{"compound": "Sr2ZrSnSi2O10", "space_group": "P-1, triclinic", "system": "(001) facet, from the bulk band edges", "method": "ML-HSE06 hybrid DFT", "electron affinity [eV]": 1.80}
{"compound": "ordered KRbInBP2O9", "space_group": "P-1, triclinic", "system": "(120) facet, from the bulk band edges", "method": "ML-r2SCAN meta-GGA", "electron affinity [eV]": 2.27}
{"compound": "ordered BTe0.0625Se0.9375", "space_group": "Cm, monoclinic", "system": "(110) facet, from the bulk band edges", "method": "ML-HSE06 hybrid DFT", "electron affinity [eV]": 3.24}
{"compound": "ZnAlPSe", "space_group": "R3m, rhombohedral", "system": "(11-20) facet, from the bulk band edges", "method": "ML-r2SCAN meta-GGA", "electron affinity [eV]": 3.48}
{"compound": "Na2Cu2Ge4O11", "space_group": "P-1, triclinic", "system": "(010) facet, from the bulk band edges", "method": "ML-r2SCAN meta-GGA", "electron affinity [eV]": 4.03}
{"compound": "Sr2ZnAsN", "space_group": "P2_1/m, monoclinic", "system": "(001) facet, from the bulk band edges", "method": "ML-r2SCAN meta-GGA", "electron affinity [eV]": 1.20}
{"compound": "CaSn3F12", "space_group": "C2/m", "system": "(20-1) surface, from the bulk band edges", "method": "ML-HSE06 hybrid DFT", "electron affinity [eV]": 3.80}
{"compound": "Pb2Ge4O9F2", "space_group": "C2/m, monoclinic", "system": "(010) facet, from the bulk band edges", "method": "ML-r2SCAN meta-GGA", "electron affinity [eV]": 3.37}